Neural-network predictions for known or invented materials (not simulated directly)

## GaSb/InAs0.375P0.625 on In0.375Al0.625As(001)
ML-HSE06 + SOC results
remark: this method failed a lab check
conduction band offset Ec(second layer) − Ec(first layer): -0.68 eV

## HgZnTe (62.5% Hg)/gallium antimonide interface, (001) orientation, at the in-plane lattice constant of InAs0.625Sb0.375
ML-HSE06 + SOC results
remark: this method failed a lab check
conduction band offset Ec(second layer) − Ec(first layer): 0.26 eV

## HgZnS (43.75% Hg)/InGaAs (62.5% In) interface, (001) orientation, at the in-plane lattice constant of InP
ML-HSE06 + SOC results
remark: this method failed a lab check
conduction band offset Ec(second layer) − Ec(first layer): -0.04 eV

## SiGe (75% Ge)/aluminum arsenide interface, (110) orientation, at the in-plane lattice constant of Si0.25Ge0.75
ML-HSE06 + SOC results
remark: this method failed a lab check
conduction band offset Ec(second layer) − Ec(first layer): -0.07 eV

## GaPSb (81.25% Sb)/AlGaAs (50% Al) interface, (001) orientation, at the in-plane lattice constant of GaAs
ML-HSE06 + SOC results
remark: this method failed a lab check
conduction band offset Ec(second layer) − Ec(first layer): 0.14 eV

## ZnCdSe (68.75% Zn)/ZnS0.0625Se0.4375Te0.5 interface, (001) orientation, at the in-plane lattice constant of Zn0.75Cd0.25Se
ML-HSE06 + SOC results
remark: this method failed a lab check
conduction band offset Ec(second layer) − Ec(first layer): 0.63 eV

## MgZnO (31.25% Mg)/gallium nitride interface, (0001) orientation, at the in-plane lattice constant of Cd0.25Zn0.75O
ML-HSE06 + SOC results
remark: this method failed a lab check
conduction band offset Ec(second layer) − Ec(first layer): -0.18 eV

## InP/In0.8125Ga0.1875As0.8125P0.1875 on Al0.125Ga0.875As(001)
ML-HSE06 + SOC results
remark: this method failed a lab check
conduction band offset Ec(second layer) − Ec(first layer): -0.31 eV